Machine-learning estimates, not calculations

| Formula | Space group | System | Theory | Result |
|---|---|---|---|---|
| monoclinic HfO2 | P21/c | P on Hf's site next to Zr on Hf's site | surrogate HSE06 | Fermi-level-dependent binding energy at the conduction band's bottom 0.02 eV |
| alpha-quartz SiO2 | P3221 | nearest-neighbor pair of substitutional Sn on the Si sublattice and Na replacing a Si atom | ML-predicted HSE06 | complex binding energy for total charge 0 0.86 eV |
| ZrO2 | P42/nmc | +2 state of the Cr interstitial, tetragonal | estimated r2SCAN | activation energy for migration 2.06 eV |
| 4H-SiC | - | substitutional Sc on the C site paired with a single C atom replacing Si at nearest-neighbour distance | estimated HSE06 | binding energy in the neutral charge state 2.37 eV |
| θ-Al2O3 | - | N atom at an interstitial site in charge state +1 | estimated HSE06 | activation energy for migration 1.77 eV |